Estimated by a model fitted to DFT

## monoclinic hafnia (P2$_1$/c), Mn$_\text{i}$ migration, charge state 0
ML-predicted r²SCAN results
migration barrier: 2.61 eV

## β-silicon nitride (P6$_3$/m), Si-Fe pair (Si$_\text{N}$–Fe$_\text{Si}$)
ML-HSE06 results
remark: shallow levels aren't counted
trap level E$_t$ − E$_v$ (1+/3+): 0.87 eV

## monoclinic zirconium dioxide (P2$_1$/c), P-Hf pair (P$_\text{O}$–Hf$_\text{Zr}$)
ML-estimated HSE06 results
E$_b$ (neutral pair from neutral constituents, positive means attraction): 0 eV

## 4H-SiC (P63mc), Cl on C's site next to Ga on C's site
surrogate HSE06 results
remark: shallow levels aren't counted
trap level E$_t$ − E$_v$ (1+/2+): 2.21 eV

## C (Fd-3m), P on C's site next to interstitial vanadium (V, which isn't a vacancy)
surrogate HSE06 results
E$_b$ (n-type limit, E$_F$ = E$_c$, positive means attraction): 2.62 eV

## wurtzite gallium nitride (P6$_3$mc), B-As pair (B$_\text{Ga}$–As$_\text{Ga}$)
ML-estimated HSE06 results
remark: shallow levels aren't counted
trap level E$_t$ − E$_v$ (0/2+): 2.37 eV

## α-quartz silica (P3$_2$21), H-P pair (H$_\text{i}$–P$_\text{O}$)
ML-HSE06 results
E$_b$ (P$_\text{O}$[1−] + H$_\text{i}$[1+] → (P$_\text{O}$–H$_\text{i}$)[0], positive means attraction): 3.31 eV

## zincblende Si$_{0.5}$Ge$_{0.5}$, Cu-vacancy pair (Cu$_\text{i}$–V$_\text{Ge}$), ordered alloy structure
ML-HSE06 results
remark: shallow levels aren't counted
trap level E$_t$ − E$_v$ (0/1+): 0.07 eV

## diamond cubic Si (Fd-3m), vacancy of Si next to interstitial Cu
ML-estimated HSE06 results
E$_b$ (neutral pair from neutral constituents, positive means attraction): 2.01 eV

## HfZrO4 (Pc), Ta on Hf's site next to Ta on Hf's site, an ordered alloy
estimated HSE06 results
remark: shallow levels aren't counted
trap depth E$_c$ − E$_t$ (6−/4−): 0.03 eV

## alpha-aluminum oxide (R$\bar{3}$c), vacancy-Be pair (V$_\text{Al}$–Be$_\text{Al}$)
ML-predicted HSE06 results
E$_b$ (Be$_\text{Al}$[1−] + V$_\text{Al}$[1−] → (Be$_\text{Al}$–V$_\text{Al}$)[2−], positive means attraction): 0.41 eV

## zircon-type ZrSiO$_4$ (I4$_1$/amd), C$_\text{i}$ migration, charge state -2
ML-predicted r²SCAN results
migration barrier: 1.48 eV